Estimates, from a fitted model

For each compound: ML-estimated thermal conductivity k [W/(cm K)]; ML-estimated T_m [K]; ML-estimated highest phonon frequency [cm⁻¹]
CsNa5Se3: 0.015 1200 190
RbCrGeO4: 0.025 1700 850
Co8CrS8: 0.033 1400 400
Tl3SiSe4: 0.0031 790 450
Ba6Rh25Se27: 0.031 1400 250
Ag2RuCl6: 0.0076 640 330
Nb2PdS6: 0.13 1400 440
KBiTe2: 0.0078 1000 130